Estimates for ideal, clean interfaces

When P6322 Ni3N(0001) on P-3m1 Ag2BaS2(0001) is calculated with ML-r²SCAN+rVV10 (remark: this method failed a lab check: work of separation), the separation work is 1.58 J/m2.
When a F-43m CdTe (111)A/R-3 Te4O9 (0001) stack is calculated with ML-r²SCAN+rVV10, the separation work is 0.4 J/m2.
We ran ML-r²SCAN+rVV10 on a P2_1/m NbSe3 (001)/Pm-3m BaMoO3 (110) stack and found that its separation work is 0.91 J/m2.
We ran ML-r²SCAN+rVV10 on a P6/mmm LaZn5 (10-10)/P6_422 TaSi2 (0001) stack and found that its separation work is 3.07 J/m2.